Estimates for ideal, clean interfaces

Task: estimate the ML-r2SCAN+rVV10 result for Fm3̄m HfO₂(110) with a Pm3̄m AuZn(110) overlayer (remark: this method failed a lab check: work of separation).
Answer: ideal work of separation (W_sep) 1.2 J/m2

Task: estimate the ML-r2SCAN+rVV10 result for Pnnm RuSb2(010) on I4/mmm Ca2ZnN2(110).
Answer: ideal work of separation (W_sep) 0.9 J/m2